Wherever a method is named below, the value is a machine-learned estimate of what it would give, not a calculation or measurement. Some random noise has been added.

The entry for a single Co interstitial at the plane of contact between Ti₂N (relaxed from COD 1100031) and Si(100) (remark: an idealized interface) records the estimated r²SCAN segregation energy (negative when the best interface site is more stable than a site inside the semiconductor) as -2.24 eV.
The estimated HSE06 result for the binding energy (cost of moving the two defects far apart, all species neutral) of a single Si atom replacing S next to Cr on the W sublattice in WS₂ monolayer is 1.1 eV.
We report the estimated r²SCAN interface segregation energy for a single S atom replacing Si where YIn₃ meets Si(110) (remark: an idealized interface) as -3.3 eV.
We report the estimated HSE06 vacancy-dopant cluster binding energy (amount by which the neutral cluster lies below all its isolated neutral parts) for the vacancy-centred MgIn2V cluster in diamond cubic Si (Fd-3m, cubic) as about 5.4 eV.
The total neutral-cluster binding energy for the vacancy-dopant cluster BeBi3V in Ge (germanium), according to estimated HSE06, is about 5.7 eV.
When the nearest-neighbour pair of substitutional Si on the Mo site and a single Ag adatom in MoTe₂ monolayer is treated with estimated HSE06, the pair dissociation energy (energy needed to split the neutral pair into isolated neutral defects) is 1.6 eV.
The estimated HSE06 prediction for the E_b (neutral defects, positive means attraction) of Cl(i)-Nb(i) in zircon-type ZrSiO4 is about 6.06 eV.
[estimated r²SCAN] The interfacial segregation energy for the Ta₃Sn/Si(110) interface with an interstitial Sc atom (remark: an idealized interface) is -2.6 eV.
For interstitial Zn at the interface of Si(111) with an overlayer of TiPt₃ (relaxed from COD 1539263) (remark: an idealized interface), the dopant segregation energy (positive if the dopant prefers the semiconductor interior to every interface site) at the estimated r²SCAN level of theory is -2.64 eV.
The entry for an interface holding 4.5 B atoms per square nanometre between Ni(111) and Ta-terminated tungsten carbide-type TaN(0001) (remark: this method has passed no lab check, and failed one on pairs that react) records the estimated r2SCAN+rVV10 work of separation after relaxation as 5.8 J/m².
